These calculated values have been blurred a little, so none is exact.

Modelling the Sc_{Ga}–Be_{Ga} center in α-GaN with approximate HSE06 hybrid DFT, one finds that the E_b for Be_{Ga}^{0} + Sc_{Ga}^{0} -> (Be_{Ga}-Sc_{Ga})^{0} (positive means attraction) is -0.2 eV.
Our approximate HSE06 hybrid DFT estimate of the segregation energy from bulk Si0.5Ge0.5 for an interfacial Zn_Ge or Zn_Si defect in the Si0.5Ge0.5/Si(111) heterostructure (1.95×10¹⁴ cm⁻²) (remark: the alloy is an ordered stand-in) is about 0.0 eV.
The table lists the approximate r2SCAN meta-GGA segregation energy relative to bulk silicon for Bi in place of Ge or Si at the interface of Ge on Si(110) (1.59×10¹⁴ per cm²) as 0.0 eV.
For the segregation energy from bulk In0.25Ga0.75N for a substitutional Sc impurity (Ga or In site) at the In0.25Ga0.75N/GaN(0001) interface (0.95×10¹⁴ cm⁻²) (remark: a nearly equal site gives another shift), the approximate r2SCAN meta-GGA value is about -0.05 eV.
For S diffusing interstitially in La2O3 (P-3m1, hexagonal, charge state -2) (remark: In r2SCAN a form with the displaced host atom further from the guest, or the host further rearranged, lies up to 1.2 eV below the lowest compact form; The lowest form's or the saddle's largest moves, in the smaller cell and then in HSE06, add up to over 0.8 Å, so HSE06's value is less sure), the 2D migration barrier in the (0 0 1) plane expected from approximate r2SCAN meta-GGA is about 1.0 eV.
The entry for the interface of ZnSSe (93.75% Se) with MgSSe (6.25% Se) on GaAs(001) records the approximate HSE06 with spin–orbit coupling valence band offset of the first layer with respect to the second layer as 1.60 eV.
In the case of the interface of AlGaAs (31.25% Al) with In0.3125Al0.6875As0.25P0.75 on GaAs(001), the conduction band offset of the second layer with respect to the first layer from approximate HSE06 with spin–orbit coupling is about -0.39 eV.
The approximate r2SCAN meta-GGA number for the energy barrier for migration in at least the [1 2 -1] direction of vacancy-mediated Zr diffusion on the Ga sublattice in GaSb (F-43m, zinc-blende, charge state -2) is 1.8 eV.
The table lists the approximate r2SCAN meta-GGA segregation energy relative to bulk silicon for B in place of Ge or Si at the interface of Si0.75Ge0.25 on Si(001) (0.84×10¹⁴ per cm²) (remark: the alloy is an ordered stand-in) as 0.0 eV.
Next is the Si_{In}–C_{As} center in CuAu-I ordered InGaAs2 (compositionally ordered alloy) (remark: C_As–Si_In(0) can rearrange into a lower defect), where approximate HSE06 hybrid DFT puts the E_b for neutral pair from neutral constituents (positive means attraction) at about 1.36 eV.
